# Output of a DFT surrogate (not calculations)

Task: estimate the ML-r2SCAN result for YAu3Al2 (Im-3).
Answer: electron-phonon resistivity at 300 K 35.3 micro-ohm cm

Q: What does ML-r2SCAN give for InCuAl4 (#139)?
A: The electron-phonon resistivity at 300 K is 7.2 micro-ohm cm.